Task: estimate the ML-r²SCAN result for C$_{18}$H$_{24}$N$_2$O$_4$Pd (P$\bar{1}$, triclinic).
Answer: isotopically pure average lattice thermal conductivity at room temperature (r2SCAN, BTE) 1.5 W/(m K)